At the ML-r2SCAN level, the ScPd/CdS (0001) interface shows an interfacial energy σ of -1.11 J/m2. At the ML-r2SCAN level, the Re/AlSb (110) interface shows an interfacial energy σ of 1.35 J/m2. According to ML-r2SCAN, the ZrC/Ga₂AsSb (110) interface has an interfacial energy σ of 0.49 J/m2. At the ML-r2SCAN level, W5Si3 on Si(001) shows an interfacial energy σ of 1.54 J/m2. At the ML-r2SCAN level, the Eu/AlN (0001̄) interface shows an interfacial energy σ of 1.08 J/m2. At the ML-r2SCAN level, ZrIr2 on InGaAs2(001) shows an interfacial energy σ of 0.76 J/m2. According to ML-r2SCAN, the ScSe/CdTe (001) interface has an interfacial energy σ of -0.21 J/m2. At the ML-r2SCAN level, the ErAu₂/CdSe (0001) interface shows an interfacial energy σ of -0.41 J/m2. At the ML-r2SCAN level, the YPd₃/β-Ga₂O₃ (100) interface shows an interfacial energy σ of -0.98 J/m2. At the ML-r2SCAN level, NbO on F-terminated diamond(110) shows an interfacial energy σ of -5.20 J/m2. At the ML-r2SCAN level, the Cu₂As/Si (110) interface shows an interfacial energy σ of 0.47 J/m2. At the ML-r2SCAN level, the Nb₃Sn/GaN (0001) interface shows an interfacial energy σ of 0.60 J/m2. According to ML-r2SCAN, the Pd₂B/Si (110) interface has an interfacial energy σ of -0.06 J/m2. According to ML-r2SCAN, the AgZn/AlGaN₂ (0001̄) interface has an interfacial energy σ of 1.61 J/m2. According to ML-r2SCAN, the YIr₂/Ga₂AsP (110) interface has an interfacial energy σ of 0.37 J/m2. At the ML-r2SCAN level, the Nb₃Au₂/H-terminated diamond (110) interface shows an interfacial energy σ of 0.74 J/m2.